| compound | symmetry | case | theory | remark | result |
|---|---|---|---|---|---|
| Sc3BiSe2 | R-3m, #166 | - | ML-DFT (r2SCAN) | - | shear modulus 44.7 GPa |
| amorphous SiO2–HfO2 dielectric stack incorporating a layer of La–Zr–O with cation fractions of 50% La and 50% Zr | - | - | ML-DFT (r2SCAN) | a learned potential made the glass; this method failed a lab check; the HfO2 is largely crystalline | ΔVT -0.400 V |
| La2AlSi3 | Imm2, #44 | - | ML-DFT (r2SCAN) | - | ħω_p 3.95 eV |
| PdRu | Cmmm, #65 | - | ML-PBEsol + SOC | - | resistivity ρ at 300 K 12.3 μΩ cm |
| AlRh2 | R-3m, #166 | - | ML-DFT (r2SCAN) | - | resistivity ρ at 300 K 13.1 μΩ cm |
| ZrAl2V5 | I4/mmm, #139 | - | ML-DFT (PBEsol) | - | estimated Eg 0.00 eV |
| Tl (0001)/1L-arsenene | - | - | ML-r2SCAN+rVV10 with HSE06 band edges | this method failed a lab check | φBn 0.49 eV |
| Ba4Zn6In8Ga5Ni4 | I4122, #98 | - | ML-DFT (r2SCAN) | - | ħω_p 3.32 eV |
| crystalline Mn/a-HfO2, interfacial oxygen 2 nm⁻² | - | - | ML-DFT (r2SCAN) | a learned potential made the glass; this method failed a lab check | EWF 4.25 eV |
| GeSb2S4 | R3m | - | ML-r2SCAN and r2SCAN+rVV10 | - | static relative permittivity 113 |
| junction between AgNbO3 and La0.5Y0.5Al0.5Sc0.5O3, (001) orientation, at the in-plane lattice constant of K0.5Ag0.5NbO3 | - | - | an ML model of a dielectric-dependent hybrid + SOC | this method failed a lab check | valence band discontinuity ΔEv (positive if higher in AgNbO3) 0.91 eV |
| NaZnHSe | R-3m | (0001) surface | ML-r2SCAN+rVV10 | - | E_vac − E_VBM 3.63 eV |
| crystalline W3AlN4/a-HfSiO4, interfacial oxygen 4.5 nm⁻² | - | - | ML-DFT (r2SCAN) | a learned potential made the glass; this method failed a lab check | EWF 4.82 eV |
| monolayer ZrSe3 on VN(100) | - | - | ML-r2SCAN+rVV10 | - | unrelaxed W_sep 1.05 J/m² |
| MnVZnPt3 | P4/mmm | - | ML-DFT (r2SCAN) | - | resistivity ρ at 300 K 16.2 μΩ cm |
| WSn2S3 | Immm, #71 | - | ML-DFT (r2SCAN) | - | estimated Eg 0.00 eV |
| Au3NiH | Pm-3m, #221 | - | ML-DFT (r2SCAN) | - | B0 160 GPa |
| HgCd2Te3 | Cmc21, #36 | substitutional Li on the Hg site | ML-r2SCAN+rVV10 with HSE06 band edges | further charges may be stable | (0/−1) level relative to the valence band maximum 0.02 eV |
| BaAg2SnSe4 | P3121 | interstitial H | an ML model of the study of a defect (r2SCAN+rVV10, against HSE06's band edges) | further charges may be stable | formation energy of the defect with the Fermi level at mid-gap, under growth conditions that favour it 1.52 eV |
| Li4Be3(PO4)3Cl | P-43n | - | ML-DFT (r2SCAN) | - | electron effective mass m* 0.57 m0 |
| InSe (indium monoselenide) | P63/mmc, #194 | substitutional N on the Se site | ML-r2SCAN+rVV10 with HSE06 band edges | further charges may be stable | (0/−1) level relative to the valence band maximum 0.34 eV |
| KBeGaCl4 | P21/m, #11 | substitutional Mg on the Ga site, in the growth that favours it most | ML-r2SCAN+rVV10 with HSE06 band edges | further charges may be stable | defect formation energy E^f for a mid-gap Fermi level 1.49 eV |
| Na2H | P-3m1 | - | ML-DFT (r2SCAN) | - | resistivity ρ at 300 K 8.5 μΩ cm |
| F solute in Ir at 550 K | - | - | ML-DFT (r2SCAN) | - | Gibbs free energy of grain boundary segregation -1.56 eV |
| SbOF3 | P1, #1 | - | ML-r2SCAN and r2SCAN+rVV10 | - | static relative permittivity 6.28 |
| SrZn13S14 | P3 | - | ML-DFT (r2SCAN) | - | r2SCAN electronic dielectric constant 5.40 |
| Na6Zn2Ni3Te4S4 | P41212, #92 | - | ML-DFT (r2SCAN) | - | hole effective mass mh* 1.79 m0 |
| Ca3SnO | R-3m, #166 | (11-20)-oriented surface | ML-DFT (r2SCAN) | - | E_vac − E_VBM 1.90 eV |
| P63/m LaBr3 (10-10) covered by P63/mmc Mg (0001) | - | - | ML-r2SCAN+rVV10 | this method failed a lab check | ideal work of separation (W_sep) 0.16 J/m² |
| amorphous 43.2SiO2–29.5TiO2–13.6La2O3–13.6MgO (mol%) | - | - | ML-r2SCAN+rVV10 | a learned potential made the glass | Young's modulus (Y) 87 GPa |
| TiP/SiGe (110) interface | - | - | ML-r2SCAN with HSE06 band edges | this method failed a lab check | φBn 0.60 eV |
| Na2Ba4(O2)5 | C2/m, #12 | (100)-oriented surface | ML-DFT (r2SCAN) | - | specific surface energy 0.36 J/m² |